Estimates for ideal, clean interfaces

Within ML-estimated r2SCAN+rVV10, ThOS(001) grown on RbLuS₂(0001) is found to have a work of separation per unit area of 0.28 J/m^2.
YPt₃(110) grown on ZnGa₂O₄(110) was studied in ML-estimated r2SCAN+rVV10 (remark: this method failed a lab check: work of separation), where its work of separation per unit area equals 2.03 J/m^2.
Sc₃InN(110) grown on TiO(001) was studied in ML-estimated r2SCAN+rVV10, where its work of separation per unit area equals 2.38 J/m^2.
Within ML-estimated r2SCAN+rVV10, LaMg₃(111) grown on PdCu₃(111) is found to have a work of separation per unit area of 2.97 J/m^2.